At the ML-DFT (r2SCAN) level, the (001) surface of HfSnO3 (space group P21/c) (from the bulk band edges) shows an ionization energy of 5.33 eV.
At the ML-DFT (r2SCAN) level, Ga₃Mg₁₄La₂ (space group R-3m) shows a ħω_p of 3.10 eV.
According to ML-DFT (r2SCAN), the (100) surface plane of USmNaO₅ (space group P-1) (remark: 4f levels left out) has an ionization energy of 5.43 eV.
At the ML-DFT (r2SCAN) level, CoMnB₂ (space group P2₁/m) shows a heat of formation of -0.32 eV atom⁻¹.
According to ML-r2SCANh, TaSrO₂N (space group Ima2) (remark: without LO-TO splitting) has a highest-frequency Γ mode without LO–TO splitting of 968 cm-1.
According to ML-r2SCAN+rVV10, amorphous Si₀.₃₄₄B₀.₁₂₉N₀.₅₂₇:H (7 at.% H, 1.827 g/cm3) (remark: a learned potential made the glass) has a ΔEf of -0.86 eV atom⁻¹.
At the ML-DFT (r2SCAN) level, (Ag,Ti)Ox-inserted amorphous SiO₂/HfO₂ (inserted cations: 75% Ag, 25% Ti) (remark: a learned potential made the glass; this method failed a lab check; the HfO2 is largely crystalline) shows a ΔVT of -0.859 V.
At the ML-r2SCAN+rVV10 level, an InN(10-10)/ThRh₃(100) stack (remark: this method failed a lab check) shows a work of separation W_sep of 3.17 J m-2.